1. cubic V<sub>3</sub>Tc (space group Pm-3n), neutral point defect Va<sub>V</sub>, V-rich regime: ML-DFT-r2SCAN formation enthalpy 3.30 eV
2. CuS on a GaAs(100) substrate: ML-r2SCAN with HSE06 band edges (remark: this method failed a lab check) n-type Schottky barrier 0.79 eV
3. BaSr3O4 (space group Pm-3m), Li on Sr's site: an ML model of the study of a defect (r2SCAN, against HSE06's band edges, with one trapped carrier's self-interaction removed) (remark: further charges may be stable) defect formation energy (DFE) with E<sub>F</sub> at the center of the band gap, under defect-favoring growth conditions 0.21 eV
4. CsK5I6 (space group C2/m): ML-HSE06 with spin-orbit coupling where it matters, over all directions CBM effective mass 0.34 m0
5. monoclinic Cd<sub>4</sub>MnFe<sub>4</sub>Al<sub>6</sub>S<sub>20</sub> (space group C2): ML-r2SCAN+rVV10 bulk modulus 46.8 GPa
6. tetragonal Ti<sub>4</sub>ZrN<sub>5</sub>(001) surface (space group I4/m): an ML model of the study of adsorption in HSE06+D4 (starting from r2SCAN's structures) hydrogen adsorption energy E<sub>ads</sub> at the HSE06-D4 level -0.06 eV
7. orthorhombic HfO(C<sub>2</sub>O<sub>4</sub>) (space group Pnna), (110) surface: ML-DFT-r2SCAN ionization potential (IP) 7.43 eV
8. cubic CaIr<sub>3</sub> (space group Pm-3m): ML-DFT-r2SCAN plasma energy ħω_p 5.98 eV
9. monoclinic SrCaH<sub>4</sub>(211) surface (space group P2<sub>1</sub>/c): ML-DFT-r2SCAN specific surface energy 0.51 J/m²
10. Rh on a SiGe(110) substrate: ML-r2SCAN with HSE06 band edges (remark: this method failed a lab check) n-type Schottky barrier 0.77 eV
11. Y<sub>0.28</sub>Hf<sub>0.27</sub>Sr<sub>0.23</sub>Zr<sub>0.22</sub>O<sub>1.63</sub> glass: ML-DFT-r2SCAN (remark: a learned potential made the glass) total dielectric constant (electronic + ionic) 18.1
12. Si<sub>0.38</sub>B<sub>0.33</sub>La<sub>0.29</sub>O<sub>1.69</sub> glass: ML-DFT-r2SCAN (remark: a learned potential made the glass) total dielectric constant (electronic + ionic) 9.5
13. tetragonal TiRhZn<sub>2</sub>(112) surface (space group I4/mmm): ML-DFT-PBEsol work function φ 4.58 eV
14. Sn16H17NGe (space group P21/m): ML-r2SCAN+rVV10 CBM effective mass 0.37 m0
15. InGaSb (In fraction 0.375)/InGaSb (In fraction 0.875) heterojunction, coherently strained to (110)-oriented In<sub>0.25</sub>Al<sub>0.75</sub>Sb: ML-HSE06 + spin-orbit coupling (remark: this method failed a lab check) valence band offset (In<sub>0.375</sub>Ga<sub>0.625</sub>Sb relative to In<sub>0.875</sub>Ga<sub>0.125</sub>Sb) -0.18 eV
16. amorphous Li63Zr27Ga10 oxide: ML-r2SCAN+rVV10 (remark: a learned potential made the glass) ΔE<sub>form</sub> -2.76 eV per atom
17. amorphous Sc0.6Ga0.4O1.5 on GaN: ML-r2SCAN with hybrid band edges (remark: a learned potential made the glass; this method failed a lab check) conduction band discontinuity (Sc<sub>0.6</sub>Ga<sub>0.4</sub>O<sub>1.5</sub> relative to GaN) 1.32 eV
18. V16Zn3FeNi20 (space group I4), (210) surface: ML-RPBE energy of hydrogen adsorption with the revised Perdew–Burke–Ernzerhof (RPBE) functional -0.70 eV
19. Ba3PoSe2 (space group P-3m1): ML-r2SCAN+rVV10 CBM effective mass 0.40 m0
20. monoclinic Sr<sub>2</sub>AlSiTi<sub>2</sub>O<sub>10</sub> (space group Pc): ML-r2SCAN+U shear modulus of elasticity 50 GPa
21. Sr4FeH8Pd (space group P21/m): ML-r2SCAN+rVV10 r2SCAN-BTE orientationally averaged lattice thermal conductivity at room temperature in the isotopically pure limit 3.06 W/m-K
22. Li2Co4Ga3 (space group I4/mmm), (001) surface: ML-r2SCAN+rVV10 work function φ 3.06 eV
23. orthorhombic Sc<sub>8</sub>Bi<sub>4</sub>S<sub>3</sub> (space group Pmm2): ML-DFT-PBEsol bulk modulus 74 GPa
24. trigonal RbHgGaF<sub>6</sub> (space group P-31c): ML-r2SCAN+rVV10 bulk modulus 38.3 GPa
25. Nb2Te2O11 (space group R-3m), O vacancy: ML-DFT-HSE06 (remark: further charges may be stable) charge-state transition level (0/+1) referenced to the VBM 2.45 eV
26. SrYAl4 (space group P21): ML-DFT-r2SCAN predicted electronic band gap 0.00 eV
27. monoclinic CsSrHgBr<sub>5</sub> (space group C2/c): ML-r2SCAN+rVV10 formation enthalpy -1.60 eV per atom
28. rhombohedral La<sub>2</sub>CuAl<sub>6</sub>Zn<sub>4</sub> (space group R-3m): ML-DFT-r2SCAN shear modulus of elasticity 56 GPa
29. tetragonal Rb<sub>4</sub>Mn<sub>3</sub>Sn<sub>2</sub>F<sub>16</sub> (space group P4/mmm): ML-r2SCAN+U and HSE06 static dielectric constant κ 13.9
30. orthorhombic La<sub>6</sub>CoNi<sub>2</sub>Sn<sub>6</sub> (space group Immm): ML-DFT-r2SCAN plasma energy ħω_p 1.58 eV
31. Sc2TaRh4 (space group Imm2): ML-DFT-r2SCAN resistivity ρ at 300 K 25.5 micro-ohm cm
32. rhombohedral GaAlSiO<sub>4</sub> (space group R3c): ML-G0W0 with spin-orbit coupling predicted electronic band gap 6.21 eV